Compound	Space group	System	Functional	Result
Ba3SnP4	Pnma	(100) surface	an ML model of the study of adsorption in HSE06 (starting from r²SCAN+rVV10's structures)	adsorption energy E_ads of CO calculated with the HSE06 hybrid functional -0.4 eV
Pt3Fe (111)	Pm-3m	-	ML-r2SCAN meta-GGA	r2SCAN-calculated oxygen adsorption energy ΔE_O 0.7 eV